ML-r2SCAN+rVV10 predicts that BaTcHN4 (R-3m) has a bulk modulus of 51.0 GPa. ML-r2SCAN with HSE06 band edges predicts that a Re/AlGaN2(000-1) stack (remark: this method failed a lab check) has an electron barrier of 1.66 eV. ML-r2SCAN and r2SCAN+rVV10 gives Cd5Te4S (Imm2) an electronic permittivity of 7.23. an ML model of a dielectric-dependent hybrid + spin-orbit coupling predicts that the interface of LaScO3 with BaTiO3, strained to Na0.5Ag0.5NbO3 (001) (remark: this method failed a lab check) has a hole barrier from the first layer into the second of -0.19 eV.